Surrogate-model predictions

With surrogate HSE06, we obtain for S on F's site next to Zr on Ca's site in CaF2 (Fm-3m) (remark: shallow levels aren't counted) a charge-state transition level (+1/0) under the CBM of 1.93 eV.
With estimated HSE06, we obtain for the complex formed by vanadium at an interstitial site and beryllium at an interstitial site in cubic Y2O3 (Ia-3) an Eb (positive = bound) for (Be_{i}–vanadium_{i})′ formed from Be_{i}^{×} + vanadium_{i}′ of 0.69 eV.
Calculations on the complex formed by a lanthanum dopant on a hafnium site and an indium dopant on a hafnium site in monoclinic HfO2 (P2_1/c) with surrogate HSE06 yield an Eb (positive = bound) for Fermi level at the conduction band minimum of -0.06 eV.
With estimated HSE06, we obtain for Be on In's site next to Sr on In's site in bixbyite In2O3 (Ia-3) an Eb (positive = bound) for Fermi level at the conduction band minimum of 0 eV.
With surrogate HSE06, we obtain for the complex formed by the indium vacancy and an arsenic dopant on a zinc site in ZnGaInO4 (P2/m) (ordered mixed crystal) an Eb (positive = bound) for (As_{Zn}–V_{In})′′ formed from As_{Zn}^{•} + V_{In}′′′ of 1.19 eV.
Calculations on the complex formed by oxygen at an interstitial site and an yttrium dopant on a cadmium site in cubic CdTe with ML-HSE06 yield an Eb (positive = bound) for (Y_{Cd}–O_{i})^{•} formed from Y_{Cd}^{•} + O_{i}^{×} of 0.31 eV.
Calculations on interstitial selenium (Se_{i}) diffusion in rutile TiO2 (P4_2/mnm) (q = -2) with ML-estimated r2SCAN yield a migration barrier of 1.48 eV.
With ML-r2SCAN, we obtain for diffusion of the Br_{O}-V_{O} complex in α-quartz GeO2 (P3_121) (q = +3) a migration barrier of 2.73 eV.
With ML-predicted HSE06, we obtain for the complex formed by manganese at an interstitial site and a gallium dopant on a hafnium site in ordered Hf0.5Zr0.5O2 (Pc) (ordered mixed crystal) (remark: shallow levels aren't counted) a charge-state transition level (+1/0) referenced to the VBM of 3.07 eV.
With ML-estimated HSE06, we obtain for Al on In's site next to interstitial Li in zinc-blende InP (F-43m) an Eb (positive = bound) for neutral pair from neutral constituents of -0.06 eV.
Calculations on the complex formed by an indium dopant on a zirconium site and a fluorine dopant on an oxygen site in monoclinic ZrO2 with ML-estimated HSE06 (remark: shallow levels aren't counted) yield a charge-state transition level (0/-2) referenced to the VBM of 5.01 eV.
With ML-predicted HSE06, we obtain for the complex formed by a magnesium dopant on a silicon site and a carbon dopant on a silicon site in beta-Si3N4 an Eb (positive = bound) for (C_{Si}–Mg_{Si})′′ formed from C_{Si}^{×} + Mg_{Si}′′ of 0.62 eV.
With estimated HSE06, we obtain for K on Ga's site next to Te on As's site in zinc-blende GaAs (F-43m) an Eb (positive = bound) for (K_{Ga}–Te_{As})^{•} formed from K_{Ga}^{×} + Te_{As}^{•} of 0.4 eV.
With estimated HSE06, we obtain for a palladium-vacancy complex in diamond (C) an Eb (positive = bound) for (Pd_{C}–V_{C})′′′ formed from Pd_{C}′′ + V_{C}′ of 7.39 eV.
With ML-predicted HSE06, we obtain for the complex formed by a sodium dopant on a silicon site and a carbon dopant on an oxygen site in low quartz (SiO2) an Eb (positive = bound) for (C_{O}–Na_{Si})′′′ formed from C_{O}^{×} + Na_{Si}′′′ of 0.22 eV.
With ML-predicted HSE06, we obtain for the complex formed by an indium dopant on an aluminum site and a fluorine dopant on an oxygen site in θ-Al2O3 (C2/m) an Eb (positive = bound) for neutral pair from neutral constituents of 0.87 eV.
With ML-predicted HSE06, we obtain for the complex formed by a niobium dopant on a silicon site and a gallium dopant on a silicon site in Si2N2O (Cmc2_1) an Eb (positive = bound) for (Ga_{Si}–Nb_{Si})′′ formed from Ga_{Si}′ + Nb_{Si}′ of -0.58 eV.
Calculations on diffusion of the Sb_{N}-V_{N} complex in rock-salt TiN (Fm-3m) with ML-estimated r2SCAN yield a migration barrier of 3.88 eV.
With ML-estimated HSE06, we obtain for the complex formed by a beryllium dopant on a tin site and an aluminum dopant on a tin site in rutile SnO2 (P4_2/mnm) (remark: shallow levels aren't counted) a charge-state transition level (+2/+1) referenced to the VBM of 0 eV.
With ML-predicted HSE06, we obtain for the complex formed by beryllium at an interstitial site and a phosphorus dopant on a silicon site in 3C-SiC (F-43m) an Eb (positive = bound) for (P_{Si}–Be_{i})^{•} formed from P_{Si}^{•} + Be_{i}^{×} of 0.25 eV.
With ML-estimated HSE06, we obtain for the complex formed by iron at an interstitial site and a carbon dopant on a lanthanum site in rhombohedral AlLaO3 an Eb (positive = bound) for Fermi level at the conduction band minimum of 2.58 eV.
Calculations on the complex formed by vanadium at an interstitial site and a barium dopant on a zinc site in zinc-blende ZnS with estimated HSE06 (remark: shallow levels aren't counted) yield a charge-state transition level (+2/+1) referenced to the VBM of 1.4 eV.
With ML-HSE06, we obtain for the complex formed by cobalt at an interstitial site and a phosphorus dopant on a gallium site in wurtzite GaN an Eb (positive = bound) for neutral pair from neutral constituents of 0.99 eV.
Calculations on Si on W's site next to interstitial Fe in 2H-WS2 (P63/mmc) with estimated HSE06 yield an Eb (positive = bound) for (Si_{W}–Fe_{i})^{×} formed from Si_{W}′ + Fe_{i}^{•} of 2.03 eV.
With estimated HSE06, we obtain for the complex formed by a scandium dopant on a magnesium site and a gallium dopant on a magnesium site in periclase (MgO) (remark: shallow levels aren't counted) a charge-state transition level (+2/0) referenced to the VBM of 5.14 eV.
Calculations on the complex formed by copper at an interstitial site and a substitutional nitrogen impurity in diamond-cubic Ge (Fd-3m) with ML-HSE06 yield an Eb (positive = bound) for Fermi level in the middle of the gap of 1.11 eV.
Calculations on the complex formed by an yttrium dopant on a tin site and a tungsten dopant on a tin site in α-SnO (P4/nmm) with ML-estimated HSE06 yield an Eb (positive = bound) for Fermi level in the middle of the gap of -0.26 eV.
Calculations on the complex formed by the arsenic vacancy and a lanthanum dopant on an aluminum site in zinc-blende AlAs (F-43m) with ML-estimated HSE06 yield an Eb (positive = bound) for Fermi level at the conduction band minimum of 1.27 eV.
Calculations on the complex formed by an yttrium dopant on an aluminum site and an iron dopant on an aluminum site in wurtzite AlN with ML-estimated HSE06 yield an Eb (positive = bound) for (Fe_{Al}–Y_{Al})′ formed from Fe_{Al}′ + Y_{Al}^{×} of 0.17 eV.
With ML-predicted HSE06, we obtain for the complex formed by vanadium at an interstitial site and a carbon dopant on a sulfur site in 2H-MoS2 (remark: shallow levels aren't counted) a charge-state transition level (+1/0) referenced to the VBM of 0.62 eV.
Calculations on interstitial Na next to interstitial Ni in diamond cubic Si (Fd-3m) with ML-HSE06 yield an Eb (positive = bound) for neutral pair from neutral constituents of 0.06 eV.
Calculations on the complex formed by a magnesium dopant on a germanium site and a boron dopant on a silicon site in zinc-blende Si0.5Ge0.5 (ordered mixed crystal) with ML-predicted HSE06 yield an Eb (positive = bound) for Fermi level at the valence band maximum of 0.55 eV.